These notes report only estimates from a machine-learned model of what the named methods would give, not calculations or measurements. Some random noise has been added.

For NbC(110) (rock salt type) covered first with an amount of phosphorus equivalent to 0.75 ML and then with W(110) (remark: not checked against measurements), the work of separation (relaxed, with the impurity staying on whichever surface gives the lower energy) expected from ML-r²SCAN is about 2.19 J/m^2.
[ML-r2SCAN+rVV10] The relaxed work of adhesion for the Y(0001)/MoB(112) (α-MoB type) interface after the addition of 6.1 fluorine atoms per square nanometre (remark: this method has passed no lab check, and failed one on pairs that react) is about 3.18 J/m^2.
ML-HSE | Cr on Ge's site next to interstitial W in zinc-blende SiGe (F-43m, an ordered alloy) | association energy (neutral pair from neutral constituents, isolated defects minus complex) | 1.8 eV
For a system consisting of interstitial copper adjacent to interstitial tantalum in C-type Sc<sub>2</sub>O<sub>3</sub>, the ML-HSE binding energy for neutral pair from neutral constituents (positive if bound) is 0.12 eV.
Going by ML-HSE, the binding energy (positive if they attract) (between neutral defects) for Cu on Si's site next to Pd on Si's site in zinc-blende SiGe (F-43m, an ordered alloy) should be 0.2 eV.
System: the interface between Al3Sc(111) and Zr-terminated ZrB2(0001) (aluminium diboride type) containing 0.38 ML of phosphorus (remark: not checked against measurements); functional: ML-r²SCAN; impurity-modified work of separation: 1.9 J/m^2.
The ML-HSE result for the stepwise interstitial binding energy of Si-I containing palladium at an interstitial site attached to the vacancy-centred AsV cluster (remark: all defects neutral) is 3.8 eV.
Note that the ML-r²SCAN work of separation (relaxed separated slabs minus the joined interface, per unit area, with the impurity on its preferred side) for MoB2(01-12) (rhombohedral MoB2 type) covered first with 13.9 atoms/nm² of fluorine and then with Tl(0001) (remark: not checked against measurements) is 0.6 J/m^2.
[ML-r²SCAN] The segregation energy (final minus initial energy as the dopant leaves the semiconductor interior for the best interface site) for TiCr2 (relaxed from COD 1525361) on Si(111) with gallium at a site normally held by Si at the interface (remark: an idealized interface) is -0.78 eV.
In ML-HSE, the total binding energy associated with a vacancy with two Bi and two S on neighbouring lattice sites in diamond cubic elemental silicon (remark: all defects neutral) is 9.0 eV.
In the case of interstitial titanium located at the Ge(110)/TiSi boundary (remark: an idealized interface), the solute segregation energy (energy with the dopant at its preferred interface site less that with it in the semiconductor) from ML-r²SCAN is -2.54 eV.
Method: ML-HSE; property: binding energy of the complex for neutral defects (energy cost of separating the pair); structure: the Mo-S pair (Mo(B)–S(N)) in boron nitride (BN) (F-43m, cubic); value: 0.37 eV.
ML-HSE association energy (energy released on pairing) for neutral defects for the C interstitial adjacent to a substitutional Fe atom in diamond cubic Si (Fd$\bar{3}$m): 2.2 eV.
The ML-r²SCAN data give the segregation energy (negative when the best interface site is more stable than a site inside the semiconductor) for an extra manganese atom between lattice sites at the junction of IrGe and Si(111) (remark: an idealized interface) as about -1.25 eV.
In the ML-HSE description of a single scandium interstitial held at a vacant site bordered by three C in substitutional positions in Si-I, the sequential binding energy (energy with which the preformed neutral cluster holds one further neutral interstitial) is 6.0 eV.
The dopant segregation energy (best interface site relative to the semiconductor interior, negative if the interface is preferred) for chromium at an interstitial site in the interfacial region of Er5Si3/Si(111) (remark: an idealized interface), according to ML-r²SCAN, is -2.5 eV.
For the binding energy (positive means attraction) for neutral pair from neutral constituents for a Ga–Au defect pair (Ga_Ge–Au_i) in α-germanium, the ML-HSE value is 0.8 eV.
Result for the 1NN complex of the nitrogen adatom with oxygen on the Se sublattice in 1L MoSe2, ML-HSE level, neutral-pair binding energy: 0.0 eV.
